Output of a DFT surrogate for known or invented materials (not simulated directly).

- F-43m ZnTe(111)B on I-42d CuInS2(101): ML-r2SCAN+rVV10 with HSE06 band edges valence band offset of ZnTe with respect to CuInS2 0.30 eV
- I41/amd HfSiO4(110) on Fm-3m HfO2(110): ML-r2SCAN+rVV10 with HSE06 band edges valence band offset of HfSiO4 with respect to HfO2 -1.02 eV
- F-43m NbRuSb(110)/P4mm BaTiO3(100) interface: ML-r2SCAN+rVV10 with HSE06 band edges valence band offset of NbRuSb with respect to BaTiO3 2.82 eV
- P-4m2 AlInAs2(001) [zincblende (100)]/P-43m Cu3VSe4(110) interface: ML-r2SCAN+rVV10 with HSE06 band edges valence band offset of AlInAs2 with respect to Cu3VSe4 0.33 eV
- P4/nmm BiOCl(001)/Pnnm In4Se3(010) interface: ML-r2SCAN+rVV10 with HSE06 band edges valence band offset of BiOCl with respect to In4Se3 -3.38 eV
- F-43m ZnSe(110) on C2/c GdNbO4(010): ML-r2SCAN+rVV10 with HSE06 band edges (remark: 4f levels left out) valence band offset of ZnSe with respect to GdNbO4 2.76 eV
- I222 Ag2BaSnSe4(001)/Cmcm DyCl3(010) interface: ML-r2SCAN+rVV10 with HSE06 band edges (remark: 4f levels left out) valence band offset of Ag2BaSnSe4 with respect to DyCl3 3.57 eV
- I-42d CuAlTe2(001)/I-42d CuAlTe2(001) interface, lattice match 2: ML-r2SCAN+rVV10 with HSE06 band edges valence band offset of the film with respect to the substrate 0.01 eV
- R-3m GeSb2Te4(0001)/P-4m2 HgCdTe2(112) [zincblende (110)] interface, lattice match 3: ML-r2SCAN+rVV10 with HSE06 band edges valence band offset of GeSb2Te4 with respect to HgCdTe2 0.37 eV
- P4/nmm BiOF(001)/Ibam SiS2(100) interface: ML-r2SCAN+rVV10 with HSE06 band edges valence band offset of BiOF with respect to SiS2 -0.64 eV
- P-4m2 AlInP2(100) [zincblende (110)]/C2/c Ta2O5(110) interface: ML-r2SCAN+rVV10 with HSE06 band edges valence band offset of AlInP2 with respect to Ta2O5 2.91 eV
- R-3m KNdS2(0001)/Fd-3m Si(110) interface, lattice match 2: ML-r2SCAN+rVV10 with HSE06 band edges (remark: 4f levels left out) valence band offset of KNdS2 with respect to Si 0.07 eV
- Fm-3m PbF2(110)/P4_2/mnm SnO2(100) interface, lattice match 2: ML-r2SCAN+rVV10 with HSE06 band edges valence band offset of PbF2 with respect to SnO2 0.24 eV
- P6_3/mmc MoS2(0001)/R-3m CuInO2(11-20) interface: ML-r2SCAN+rVV10 with HSE06 band edges valence band offset of MoS2 with respect to CuInO2 -0.27 eV
- P4/nmm SrHBr(001)/Fm-3m PbSe(110) interface: ML-r2SCAN+rVV10 with HSE06 band edges valence band offset of SrHBr with respect to PbSe -2.25 eV
- I-42m Cu2CdGeSe4(001)/Pbcn Rh2S3(100) interface: ML-r2SCAN+rVV10 with HSE06 band edges valence band offset of Cu2CdGeSe4 with respect to Rh2S3 -0.15 eV